Predictions of a model fitted to DFT for materials that may not exist (not simulated directly).

ML-r2SCAN gives HoScPd in Pnma an E_f of -0.68 eV per atom.
ML-r2SCAN gives the ZrSi₂/c-BN(110) metal-semiconductor junction an interfacial energy of 2.83 J/m2.
ML-r2SCAN gives orthorhombic TaGaZn₂N₄ in Pmn2₁ an ε∞ of 6.05.
ML-r2SCAN+rVV10 predicts that rhombohedral TiCr₃GaSe₈ in R3m has an average LTC at room temperature excluding isotope scattering, from r2SCAN Boltzmann transport calculations of 8.3 W m⁻¹ K⁻¹.
ML-r2SCAN+rVV10 predicts that MoTe₂(001) [P2₁/m] grown on AlGa₃N₄(010) [Cm] [wurtzite (11-20)] (remark: this method failed a lab check) has a separation work of 0.41 J/m2.
ML-r2SCAN predicts that monoclinic In₂CdCu₂S₅ in Cm has a total (electronic + ionic) dielectric constant of 11.8.
ML-r2SCAN predicts that a solid solution of calcium in aluminum at a temperature of 650 K has a grain boundary segregation free energy of -1.08 eV.
ML-r2SCAN predicts that the Y₃Ge₅/diamond(001) metal-semiconductor junction has an interfacial energy of 3.78 J/m2.